Surrogate-model predictions

Task: estimate the ML-predicted r2SCAN+rVV10 result for lithium zinc nitride (110) on a scandium fluoride (110) substrate.
Answer: interfacial work of separation 1.25 J/m^2

Q: What does ML-predicted r2SCAN+rVV10 give for copper germanium telluride (101) on a platinum(111) substrate?
A: The interfacial work of separation is 2.21 J/m^2.

Q: What does ML-predicted r2SCAN+rVV10 give for cuprous chromite (1-102) on a lead selenide (100) substrate?
A: The interfacial work of separation is 0.74 J/m^2.

Q: What does ML-predicted r2SCAN+rVV10 give for titanium(0001) on a titanium carbide (100) substrate?
A: The interfacial work of separation is 4.02 J/m^2.

Task: estimate the ML-predicted r2SCAN+rVV10 result for YbIn(110) on a PbTi3O7(100) substrate (remark: this method failed a lab check: work of separation).
Answer: interfacial work of separation 2.13 J/m^2

Task: estimate the ML-predicted r2SCAN+rVV10 result for F-43m ZnSe(111)B on R-3m Bi2Se3(0001).
Answer: interfacial work of separation 0.32 J/m^2

Q: What does ML-predicted r2SCAN+rVV10 give for titanium trialuminide (112) on an yttrium dodecaboride (110) substrate?
A: The interfacial work of separation is 3.7 J/m^2.

Task: estimate the ML-predicted r2SCAN+rVV10 result for VIr3(111) on a niobium carbide (100) substrate.
Answer: interfacial work of separation 3.21 J/m^2

Task: estimate the ML-predicted r2SCAN+rVV10 result for HoRh(100) on a nickel monoaluminide (110) substrate.
Answer: interfacial work of separation 3.56 J/m^2

Q: What does ML-predicted r2SCAN+rVV10 give for molybdenum(110) on a copper aluminum ditelluride (103) substrate (remark: this method failed a lab check: work of separation)?
A: The interfacial work of separation is 2.39 J/m^2.

Q: What does ML-predicted r2SCAN+rVV10 give for copper monotelluride (001) on a hexagonal gallium nitride (10-10) substrate (remark: this method failed a lab check: work of separation)?
A: The interfacial work of separation is 0.39 J/m^2.

Q: What does ML-predicted r2SCAN+rVV10 give for tin(100)/O-terminated delafossite-type PdCoO2(0001) (remark: this method has passed no lab check, and failed one on pairs that react)?
A: The interfacial work of separation is 2.57 J/m^2.

Q: What does ML-predicted r2SCAN+rVV10 give for SiGe(110) on a potassium nickel trifluoride (100) substrate?
A: The interfacial work of separation is 0.61 J/m^2.

Q: What does ML-predicted r2SCAN+rVV10 give for silicon diselenide (010) on a rhombohedral germanium telluride (11-20) substrate?
A: The interfacial work of separation is 0.24 J/m^2.

Task: estimate the ML-predicted r2SCAN+rVV10 result for ScPd3(100) on a barium metaniobate (001) substrate (remark: this method failed a lab check: work of separation).
Answer: interfacial work of separation 1.97 J/m^2

Q: What does ML-predicted r2SCAN+rVV10 give for lutetium phosphate (110) on a trigonal germanium dioxide (10-10) substrate?
A: The interfacial work of separation is 1.42 J/m^2.

Task: estimate the ML-predicted r2SCAN+rVV10 result for ruthenium aluminide (110)/molybdenum disilicide-type molybdenum disilicide (101) (remark: this method has passed no lab check, and failed one on pairs that react).
Answer: interfacial work of separation 4 J/m^2

Q: What does ML-predicted r2SCAN+rVV10 give for cobalt disilicide (111) on a TaNi2(110) substrate?
A: The interfacial work of separation is 4.21 J/m^2.

Q: What does ML-predicted r2SCAN+rVV10 give for platinum(001)/Si-terminated W5Si3-type pentatungsten trisilicide (110) (remark: this method has passed no lab check, and failed one on pairs that react)?
A: The interfacial work of separation is 4.4 J/m^2.

Task: estimate the ML-predicted r2SCAN+rVV10 result for Pt3Te4(0001) on a rhodium monotelluride (10-10) substrate.
Answer: interfacial work of separation 0.42 J/m^2

Q: What does ML-predicted r2SCAN+rVV10 give for barium zirconate (100) on a HgCdO2(100) substrate?
A: The interfacial work of separation is 0.93 J/m^2.

Q: What does ML-predicted r2SCAN+rVV10 give for platinum manganese (101) on a HgIn(10-14) substrate?
A: The interfacial work of separation is 2 J/m^2.

Task: estimate the ML-predicted r2SCAN+rVV10 result for LuMg(100) on a lanthanum hafnate (110) substrate (remark: this method failed a lab check: work of separation).
Answer: interfacial work of separation 1.55 J/m^2

Q: What does ML-predicted r2SCAN+rVV10 give for β-Co(100) on a tetragonal barium titanate (100) substrate (remark: this method failed a lab check: work of separation)?
A: The interfacial work of separation is 2.05 J/m^2.